Estimates, from a fitted model

# ML-estimated band gap E_g [eV]; ML-estimated thermal conductivity [W/(m K)]; ML-estimated Debye temperature θ_D [K]; ML-estimated fusion temperature [kelvins]; ML-estimated static dielectric constant
Sc2Te5Cl1.04O11.96 (P-1): 4.0 1.33 279 1167 17
sodium aluminum boride NaAlB14: 1.4 20.4 1153 2051 14
rubidium aluminum selenide RbAlSe2: 3.5 1.19 162 1130 7.4
copper osmium rhodium oxide Cu3Os4Rh2O14: 0.49 4.45 354 1419 17
tantalum copper silver sulfide TaCu0.3Ag0.7S3 (Pnma): 0.9 0.90 249 1339 40
Lu0.83Ho0.17VO4: 3.7 6.5 408 2020 11
barium lead selenide Ba0.16Pb0.84Se: 0.59 0.80 176 1306 150
rubidium gallium copper selenide Rb2Ga3CuSe6: 1.7 0.87 199 1097 9
Ba6Mg3TiIn2Se14: 1.8 0.63 209 1350 14
Mn0.85Mg0.15SiN2 (Pna21): 3.6 9.7 707 1872 11
Cs2CuI2Br2: 1.7 0.459 102 649 6.3
strontium titanium yttrium oxide Sr6Ti4Y2O17: 3.6 2.44 507 2189 70
Na0.812Li0.348In1.18Sb0.66O4: 3.7 3.35 439 1618 13
Ge0.1Te0.9: 0.46 0.72 154 626 56
Pb3Mo2MgO9: 2.9 1.48 280 1324 50
MoSe1.9Te0.1: 1.4 19.4 255 1504 14
SrGeP2: 1.6 5.4 289 1369 16
Rb2Mg2Ge2S7: 3.1 1.01 237 1030 7.7
Ga2S2.52Te0.48: 2.8 2.22 270 1305 9
BiI2.96Cl0.04: 1.8 0.431 107 654 9
cesium tantalum copper selenide Cs2TaCuSe4: 2.4 0.76 132 1150 7.2
Ga4Na4O19Sn4Sr3: 4.0 2.91 429 1701 12
C0.8O0.2 (Fd-3m): 3.0 51 707 1315 4.5
praseodymium yttrium oxide Pr1.8Y0.2O3: 4.5 2.20 371 2336 22
Li0.2Cu1.8ZnMnS4: 1.6 2.86 300 1233 10
rubidium barium hydride Rb2BaH4: 4.4 1.76 200 823 11
scandium cadmium telluride Sc2CdTe4 (I-43d): 0.8 1.40 182 1415 16
Ca2Ti2GeRuSe10 (C2): 0.80 0.75 224 1203 19
Ba0.36Ca1.64ZnMoO6: 2.8 1.87 443 1715 27
HfTi0.3Ge0.7O4: 3.8 3.48 506 1860 22
barium praseodymium titanium oxide Ba0.9Pr0.1TiO3: 3.3 2.87 418 1861 230
Ta0.99Nb0.01O2F: 4.0 4.24 340 1715 63